Task: estimate the ML-DFT (r2SCAN) result for Ba<sub>3</sub>AgTeO<sub>6</sub>Cl (P2<sub>1</sub>/m) (at a temperature of 300 K).
Answer: monoisotopic lattice thermal conductivity 0.90 W/m·K

Q: What does ML-r2SCAN+rVV10 give for TcTeS (C2/c) (temperature: 300)?
A: The r2SCAN-BTE orientationally averaged lattice thermal conductivity at 300 K in the isotopically pure limit is 20.7 W/m·K.

Q: What does ML-r2SCAN with HSE06 band edges give for NbIr on ZnO(0001) (remark: this method failed a lab check)?
A: The electron barrier height is -0.55 eV.

Q: What does ML-r2SCAN with HSE06 band edges give for C on As's site in HgZnAs4 (C2) (remark: further charges may be stable)?
A: The (−/0) level relative to the valence band maximum is 0.04 eV.

Task: estimate the ML-DFT (r2SCAN) result for amorphous Sr45Sb42Ti13 oxynitride with 22% N (remark: a learned potential made the glass).
Answer: per-atom formation energy -2.16 eV/atom

Q: What does an ML model of the bands' velocities (r2SCAN, with PBEsol's spin-orbit correction) give for Ta<sub>3</sub>S<sub>2</sub> (I4/mmm)?
A: The plasma energy ħω_p (r2SCAN) is 4.36 eV.

Task: estimate the ML-DFT (r2SCAN) result for Sc<sub>15</sub>InW<sub>16</sub>N<sub>48</sub> (R3).
Answer: r2SCAN-calculated ε<sub>inf</sub> 10.3

Task: estimate the ML-hybrid DFT (HSE06) result for Se on the O site in Bi<sub>2</sub>Ti<sub>2</sub>O<sub>7</sub> (C2/m) (remark: further charges may be stable).
Answer: (0/+) level relative to the valence band maximum 1.22 eV

Q: What does ML-r2SCAN+rVV10 give for monolayer MoSSe (S side down) on Td-WTe2?
A: The unrelaxed work of separation W<sub>sep</sub> is 0.28 J/m2.

Task: estimate the ML-r2SCAN+rVV10 with HSE06 band edges result for Sb on the Te site in alpha-GaGeTe (remark: further charges may be stable).
Answer: (−/0) level relative to the valence band maximum 0.00 eV

Q: What does ML-r2SCAN+rVV10, from the Fermi surface give for InAgPdO (P213)?
A: The average plasma frequency is 1.94 eV.

Task: estimate the ML-DD-RSH-CAM with spin-orbit coupling result for K<sub>2</sub>Na<sub>2</sub>SeS (P4mm).
Answer: estimated band gap E<sub>g</sub> 4.51 eV

Task: estimate the ML-r2SCAN+rVV10 with HSE06 band edges result for the cubic NaI(110)/rhombohedral SrCN<sub>2</sub>(11-20) interface.
Answer: valence band offset ΔE<sub>v</sub> (positive if lower in SrCN<sub>2</sub>) -0.31 eV

Task: estimate the ML-r2SCAN with HSE06 band edges result for IrGe/AlGaN<sub>2</sub>(0001) (remark: this method failed a lab check).
Answer: electron barrier height 2.02 eV

Task: estimate the ML-HSE06 + SOC result for In0.8125Al0.0625Ga0.125P/Al0.5625Ga0.4375As0.4375Sb0.5625 on In0.125Al0.875Sb(001) (remark: this method failed a lab check).
Answer: valence band offset ΔE<sub>v</sub> (positive if lower in Al<sub>0.5625</sub>Ga<sub>0.4375</sub>As<sub>0.4375</sub>Sb<sub>0.5625</sub>) -0.39 eV

Q: What does ML-r2SCAN with HSE06 band edges give for LaIr2 on Si(110), with segregated Al (remark: this method failed a lab check)?
A: The electron barrier height is 0.59 eV.

Task: estimate the ML-DFT (r2SCAN) result for TiAl<sub>3</sub>/AlAs(110).
Answer: interface energy 1.23 J/m2

Q: What does ML-r2SCAN+rVV10 give for a tetragonal Cu<sub>2</sub>CdSiTe<sub>4</sub>(001)/rhombohedral SrNiF<sub>6</sub>(11-20) stack (remark: this method failed a lab check)?
A: The ideal work of separation is 0.85 J/m2.

Task: estimate the ML-DFT (r2SCAN) result for LuMoN<sub>3</sub> (C2/c).
Answer: formation energy from the elements -1.09 eV/atom

Q: What does ML-r2SCAN with HSE06 band edges give for F on the Se site in TlPt<sub>2</sub>Se<sub>3</sub> (P-3m1) (growth conditions giving the lowest defect formation energy) (remark: further charges may be stable)?
A: The ΔH<sub>f</sub> (E<sub>F</sub> = E<sub>VBM</sub> + E<sub>g</sub>/2) is 1.55 eV.

Task: estimate the ML model of the study of adsorption in HSE06+D4 (starting from r2SCAN's structures) result for the (3 1 0) face of Hf<sub>3</sub>Si<sub>2</sub> (P4/mbm).
Answer: energy of adsorption of OH from the D4-corrected HSE06 hybrid functional -2.70 eV

Q: What does ML-TASK give for KCaSb (P4/nmm)?
A: The estimated band gap E<sub>g</sub> is 2.94 eV.

Q: What does ML-DFT (r2SCAN) give for the (0 0 1) face of Ca<sub>2</sub>WTeO<sub>8</sub> (P2)?
A: The r²SCAN ΔE<sub>ads</sub>(O) is 3.28 eV.

Task: estimate the ML model of a dielectric-dependent hybrid + SOC result for the SrHfO<sub>3</sub>/BaSn<sub>0.25</sub>Hf<sub>0.75</sub>O<sub>3</sub> interface, strained to KTaO<sub>3</sub> (001) (remark: this method failed a lab check).
Answer: conduction band offset ΔE<sub>c</sub> (positive if lower in SrHfO<sub>3</sub>) -0.07 eV

Q: What does ML-HSE06 + SOC give for InAs/In0.6875Ga0.3125As0.75P0.25 on InP(001) (remark: this method failed a lab check)?
A: The valence band offset ΔE<sub>v</sub> (positive if lower in In<sub>0.6875</sub>Ga<sub>0.3125</sub>As<sub>0.75</sub>P<sub>0.25</sub>) is 0.22 eV.

Task: estimate the ML-r2SCAN+rVV10 with HSE06 band edges result for the cubic FeRh(100)/tetragonal MgSiAs<sub>2</sub>(101) interface (remark: this method failed a lab check).
Answer: electron barrier height 0.91 eV

Task: estimate the ML model of a learned potential result for non-crystalline Y<sub>2</sub>O<sub>3</sub>-doped SiO<sub>2</sub> (17.6 mol% Y<sub>2</sub>O<sub>3</sub>).
Answer: mass per unit volume 3.10 g/cm³

Q: What does ML-hybrid DFT (HSE06) give for La on the Sr site in SrCaSi (Pnma) (remark: further charges may be stable)?
A: The (0/+) level relative to the valence band maximum is 0.85 eV.

Q: What does ML-r2SCAN+rVV10 with HSE06 band edges give for P63/mmc Al5C3N(0001) on Pnma SrZnO2(001)?
A: The valence band offset ΔE<sub>v</sub> (positive if lower in SrZnO<sub>2</sub>) is 2.02 eV.

Q: What does ML-DFT (r2SCAN) give for the (3 0 1) face of A-site-ordered perovskite YCu<sub>3</sub>V<sub>4</sub>O<sub>12</sub>?
A: The E<sub>vac</sub> − E<sub>F</sub> is 4.72 eV.

Task: estimate the ML-DFT (r2SCAN) result for the (1 1 2) face of V<sub>12</sub>CuGa<sub>3</sub> (Pmmm).
Answer: E<sub>vac</sub> − E<sub>F</sub> 4.04 eV

Q: What does ML-hybrid DFT (HSE06) give for Ba<sub>3</sub>Sr<sub>6</sub>Sn<sub>2</sub>PbO<sub>12</sub> (Cm)?
A: The estimated band gap E<sub>g</sub> is 2.34 eV.